Estimates, from a fitted model

ML-estimated H_V [GPa]
Zr₀.₈Nb₀.₂C | 27
ScRh₂ | 5.7
lutetium(III) selenide (Lu₂Se₃) | 2.9
Ti₁.₀₈Nb₀.₉Cr₃.₉₄Yb₀.₀₈ | 9
Eu₀.₁₉₇Cu₀.₇₈₈O₂ | 6.0
Ti1.08Nb0.9Cr3.92V0.1 | 9
CoGa₄ | 5.3
SrIn₄Se₇ | 2.1
HfTiVCO | 12
HfV₂Sn | 5.6
YBPd₃ | 5.2
I4/mcm Al0.85Ga0.15Se0.99 | 2.1
Cu₀.₀₅Ni₀.₉₅Sn₀.₅₇In₁.₃₅ | 5.0
Mn3Pd | 3.7
SiS₆ | 1.1
Fe₁.₀₅Te₀.₀₈S₀.₉₂ | 2.7